Surrogate-model predictions

estimated r²SCAN+rVV10 gives P4/nmm CaHI(001) on I-42d CuInSe2(101) a separation work of 0.2 J m-2.

estimated r²SCAN+rVV10 predicts that Ti<sub>2</sub>O (10-10) on ZrRu (110) has a separation work of 4.2 J m-2.

estimated r²SCAN+rVV10 gives AgInSe<sub>2</sub> (110) on LaCuOSe (100) a separation work of 0.6 J m-2.

estimated r²SCAN+rVV10 predicts that PdTe<sub>2</sub> (0001) on CaH<sub>2</sub> (100) (remark: this method failed a lab check: work of separation) has a separation work of 0.5 J m-2.

estimated r²SCAN+rVV10 gives CuMnAs (001) on cubic CsPbBr<sub>3</sub> (100) (remark: this method failed a lab check: work of separation) a separation work of 0.9 J m-2.

estimated r²SCAN+rVV10 gives Nb (100) on Ti<sub>5</sub>Se<sub>4</sub> (110) a separation work of 2.4 J m-2.

estimated r²SCAN+rVV10 gives I-42d AgGaS2(110) on Pnma SrCaSi(001) a separation work of 1.7 J m-2.

estimated r²SCAN+rVV10 predicts that the TaN-terminated Ta<sub>2</sub>N (−12−11)/Ag (001) interface (remark: this method has passed no lab check, and failed one on pairs that react) has an ideal work of separation (W<sub>sep</sub>) of 2.7 J m-2.

estimated r²SCAN+rVV10 gives Fm-3m NaBr(100) on F-43m CdTe(100) a separation work of 0.2 J m-2.

estimated r²SCAN+rVV10 gives Ir (100) on cubic PbTiO<sub>3</sub> (110) (remark: this method failed a lab check: work of separation) a separation work of 2.1 J m-2.

estimated r²SCAN+rVV10 predicts that Fddd TiSi2(001) on Pm-3m CuAu3(111) has a separation work of 2.9 J m-2.

estimated r²SCAN+rVV10 gives NbAs (001) on YNi<sub>2</sub> (100) a separation work of 3.8 J m-2.

estimated r²SCAN+rVV10 gives V<sub>3</sub>B<sub>2</sub> (100) on TaRuSb (110) (remark: this method failed a lab check: work of separation) a separation work of 3.9 J m-2.

estimated r²SCAN+rVV10 predicts that cubic TaN (100) on PrCd (100) has a separation work of 2 J m-2.

estimated r²SCAN+rVV10 gives LaZn<sub>5</sub> (10-10) on CdF<sub>2</sub> (111) (remark: this method failed a lab check: work of separation) a separation work of 1.9 J m-2.

estimated r²SCAN+rVV10 predicts that YH<sub>2</sub> (111) on Ga<sub>3</sub>PO<sub>7</sub> (11-20) (remark: this method failed a lab check: work of separation) has a separation work of 2.6 J m-2.

estimated r²SCAN+rVV10 gives Pm-3m VTc(111) on I-42m Zr3GeO8(001) (remark: this method failed a lab check: work of separation) a separation work of 2.5 J m-2.

estimated r²SCAN+rVV10 predicts that Cr<sub>3</sub>C<sub>2</sub> (001) on Al (100) has a separation work of 3.9 J m-2.

estimated r²SCAN+rVV10 gives R-3m GeSb2Te4(0001) on Pmn21 Ag3PS4(010) a separation work of 0.3 J m-2.

estimated r²SCAN+rVV10 predicts that Ta<sub>4</sub>N<sub>5</sub> (100) on ZrS (001) has a separation work of 1.3 J m-2.

estimated r²SCAN+rVV10 gives Sn (110) on AcH<sub>2</sub> (111) a separation work of 1.3 J m-2.

estimated r²SCAN+rVV10 predicts that Ta (100) on LuS (100) has a separation work of 2.1 J m-2.

estimated r²SCAN+rVV10 gives CoGe (110) on ZrC (100) a separation work of 2.6 J m-2.

estimated r²SCAN+rVV10 gives Lu (0001) on LiRhO<sub>2</sub> (10-14) (remark: this method failed a lab check: work of separation) a separation work of 4.6 J m-2.

estimated r²SCAN+rVV10 gives BaMoO<sub>3</sub> (111) on ScPt<sub>3</sub> (111) a separation work of 4.1 J m-2.

estimated r²SCAN+rVV10 gives ScPdSb (100) on AgBr (100) a separation work of 1 J m-2.

estimated r²SCAN+rVV10 predicts that Cu<sub>2</sub>ZnSiTe<sub>4</sub> (001) on cubic GeTe (100) has a separation work of 0.6 J m-2.

estimated r²SCAN+rVV10 predicts that P42/mnm Ti2N(110) on P-421m AgYTe2(100) (remark: this method failed a lab check: work of separation) has a separation work of 2 J m-2.

estimated r²SCAN+rVV10 gives FeAl<sub>3</sub>Si<sub>2</sub> (110) on VNi<sub>3</sub> (101) a separation work of 4.4 J m-2.

estimated r²SCAN+rVV10 predicts that the OsO<sub>2</sub> (101)/Zn (0001) interface (remark: this method has passed no lab check, and failed one on pairs that react) has an ideal work of separation (W<sub>sep</sub>) of 1.4 J m-2.